Calculated results with some random noise added

approximate HSE06 gives phosphorus substituting for silicon in β-Si3N4 (P63/m) a +1/-1 level below the conduction band minimum of 2.23 eV.

approximate HSE06 gives O occupying one C site and the O_i defect on neighbouring sites in 4H-SiC (P63mc) a transition level below conduction band (+2/0) of 2.85 eV.

approximate HSE06 predicts that the Ca_Ga-Li_Ga complex in monoclinic Ga2O3 has a transition level below conduction band (0/-1) of 2.14 eV.

approximate HSE06 gives a complex of a single N atom replacing O and Sr on the La sublattice at nearest-neighbour separation in rhombohedral LaAlO3 a distance of the +3/+2 level below the conduction band of 4.79 eV.

approximate HSE06 predicts that a complex of magnesium at a hafnium site and titanium replacing a hafnium atom in HfZrO4 (Pc) (an ordered alloy) (remark: the host may rearrange around Mg_Hf–Ti_Hf(+2); the host may rearrange around Mg_Hf–Ti_Hf(+1)) has a CBM-referenced depth of ε(+2/+1) of 4.61 eV.